Estimates, from a fitted model

# ML-estimated energy gap [eV]; ML-estimated bulk modulus [GPa]; ML-estimated Young's modulus E [GPa]; ML-estimated linear thermal expansion coefficient [10⁻⁶/K]
Ba2SrSO6 | 5.3 87 95 15.0
Tl₃Sb₀.₀₅As₀.₉₅Se₃ | 1.3 19.3 14.7 23.9
Ba₃Ge₁.₃Tb₁.₇S₈ | 2.9 48.0 62 12.5
Sn₂FeLa₆S₁₄ | 1.6 57 66 11.2
Zn2.8In0.2As2 | 1.0 63 74 14.1
Bi₀.₁Ga₀.₉FeO₃ | 2.2 201 214 7.9
Ba₂BN₂F (Pnma) | 3.5 57 45.3 13.6
PtCd₂O₄ (Pnma) | 1.8 169 132 10.0
Bi3Se2S0.15N0.85O11 | 3.6 50 53 18.2
Mn₂Sr₂Rb₂GeO₉ | 1.9 92 121 13.3
Sn₂SbS₁.₇₅Te₀.₂₅F₃ | 2.1 24.3 32.7 19.9
Ba₃Si₂O₅F₄ | 7.2 64 79 14.8
EuClBr | 3.4 38.4 44.2 22.8
Ba₄Te₃O | 2.8 34.8 43.3 15.9
Zn₅Ge₃S₁₂ | 3.1 49.1 66 8.6
CsSb₈ | 0.49 19.4 28.1 20.6